{"compound": "hexagonal CdS(0001)A/rhombohedral RbNdS2(10-14) stack", "method": "ML-r2SCAN+rVV10", "remark": "this method failed a lab check", "separation work [J/m^2]": 0.73}
{"compound": "I4/mmm Hf3Te2(001) on P42/mnm SnO2(100), fit 4", "method": "ML-r2SCAN+rVV10", "remark": "this method failed a lab check", "separation work [J/m^2]": 0.44}
{"compound": "MgCu2-type ScNi2(110)/monoclinic La2SiO5(010) stack", "method": "ML-r2SCAN+rVV10", "remark": "this method failed a lab check", "separation work [J/m^2]": 1.62}
{"compound": "C11b TaNi2(110)/orthorhombic PtSi(101) stack", "method": "ML-r2SCAN+rVV10", "remark": "this method failed a lab check", "separation work [J/m^2]": 3.86}
{"compound": "SiO2(001) (I-42d)/α-Li2O(111) stack", "method": "ML-r2SCAN+rVV10", "remark": "this method failed a lab check", "separation work [J/m^2]": 1.84}
{"compound": "face-centered cubic Ac(100)/B1 HoS(100) stack", "method": "ML-r2SCAN+rVV10", "remark": "this method failed a lab check", "separation work [J/m^2]": 1.04}
{"compound": "Pnma CoB(110) on Fm-3m Al(100), fit 2", "method": "ML-r2SCAN+rVV10", "remark": "this method failed a lab check", "separation work [J/m^2]": 3.78}
{"compound": "hexagonal Hf5Al3N(10-10)/tetragonal BaTiO3(100) stack", "method": "ML-r2SCAN+rVV10", "remark": "this method failed a lab check", "separation work [J/m^2]": 2.36}
{"compound": "C2/m NbTe2(10-1) on Pm-3m YbHg(100)", "method": "ML-r2SCAN+rVV10", "remark": "this method failed a lab check", "separation work [J/m^2]": 1.73}
{"compound": "Fm-3m TbTe(100) on Fm-3m Li2Se(111)", "method": "ML-r2SCAN+rVV10", "remark": "this method failed a lab check", "separation work [J/m^2]": 0.37}
{"compound": "Fd-3m YNi2(111) on R-3m MgCN2(01-12)", "method": "ML-r2SCAN+rVV10", "remark": "this method failed a lab check", "separation work [J/m^2]": 1.15}
{"compound": "cubic K2PtCl6(110)/hexagonal BN(0001) stack", "method": "ML-r2SCAN+rVV10", "remark": "this method failed a lab check", "separation work [J/m^2]": 0.20}
{"compound": "trigonal Sb2Te(0001)/rhombohedral Sr2NI(11-20) stack", "method": "ML-r2SCAN+rVV10", "remark": "this method failed a lab check", "separation work [J/m^2]": 0.58}
{"compound": "cubic ZrN(100)/triclinic HfZrO4(101) [baddeleyite (-101)] stack", "method": "ML-r2SCAN+rVV10", "remark": "this method failed a lab check", "separation work [J/m^2]": 1.79}
{"compound": "orthorhombic PtSi(100)/cubic YNiBi(110) stack", "method": "ML-r2SCAN+rVV10", "remark": "this method failed a lab check", "separation work [J/m^2]": 2.54}
{"compound": "hexagonal NbSe2(0001)/rhombohedral AgScO2(01-12) stack", "method": "ML-r2SCAN+rVV10", "remark": "this method failed a lab check", "separation work [J/m^2]": 0.50}
{"compound": "cubic ZnS(100)/cubic BP(110) stack", "method": "ML-r2SCAN+rVV10", "remark": "this method failed a lab check", "separation work [J/m^2]": 1.21}
{"compound": "trigonal SnSe2(0001)/cubic Cu3TaS4(110) stack, lattice match 2", "method": "ML-r2SCAN+rVV10", "remark": "this method failed a lab check", "separation work [J/m^2]": 0.44}
{"compound": "P42/mnm RuO2(100) on P-3m1 BaMg2P2(0001)", "method": "ML-r2SCAN+rVV10", "remark": "this method failed a lab check", "separation work [J/m^2]": 1.60}
{"compound": "hexagonal LaSeF(10-10)/orthorhombic TiSi(210) stack", "method": "ML-r2SCAN+rVV10", "remark": "this method failed a lab check", "separation work [J/m^2]": 0.79}
{"compound": "B1 LiF(100)/cuprite Cu2O(110) stack", "method": "ML-r2SCAN+rVV10", "remark": "this method failed a lab check", "separation work [J/m^2]": 0.66}
{"compound": "orthorhombic HfSi2(010)/cubic CaO(100) stack", "method": "ML-r2SCAN+rVV10", "remark": "this method failed a lab check", "separation work [J/m^2]": 1.13}
{"compound": "3C-Ag(100)/orthorhombic CaSO4(001) stack", "method": "ML-r2SCAN+rVV10", "remark": "this method failed a lab check", "separation work [J/m^2]": 0.38}
{"compound": "monoclinic Cu6Sn5(100)/hexagonal CdSe(0001)A stack", "method": "ML-r2SCAN+rVV10", "remark": "this method failed a lab check", "separation work [J/m^2]": 0.94}
{"compound": "trigonal HfTe2(0001)/cubic Ca3SnO(110) stack", "method": "ML-r2SCAN+rVV10", "remark": "this method failed a lab check", "separation work [J/m^2]": 0.89}
{"compound": "Cmc21 Si2N2O(110) on P63mc AlN(11-20)", "method": "ML-r2SCAN+rVV10", "remark": "this method failed a lab check", "separation work [J/m^2]": 3.61}
{"compound": "tetragonal PdHg(101)/face-centered cubic Al(100) stack", "method": "ML-r2SCAN+rVV10", "remark": "this method failed a lab check", "separation work [J/m^2]": 2.55}
{"compound": "orthorhombic MoGe2(101)/cubic Si(110) stack, lattice match 2", "method": "ML-r2SCAN+rVV10", "remark": "this method failed a lab check", "separation work [J/m^2]": 2.51}
{"compound": "cubic Ar(100)/cubic SrO(100) stack, lattice match 2", "method": "ML-r2SCAN+rVV10", "remark": "this method failed a lab check", "separation work [J/m^2]": 0.12}
{"compound": "face-centered cubic Pt(111)/cubic TaN(100) stack", "method": "ML-r2SCAN+rVV10", "remark": "this method failed a lab check", "separation work [J/m^2]": 4.04}
{"compound": "trigonal PtS2(0001)/cubic ZnGa2O4(111) stack, lattice match 3", "method": "ML-r2SCAN+rVV10", "remark": "this method failed a lab check", "separation work [J/m^2]": 0.86}
{"compound": "tetragonal CuAlS2(110)/orthorhombic ScAlN2(010) [wurtzite (10-10)] stack, lattice match 2", "method": "ML-r2SCAN+rVV10", "remark": "this method failed a lab check", "separation work [J/m^2]": 1.70}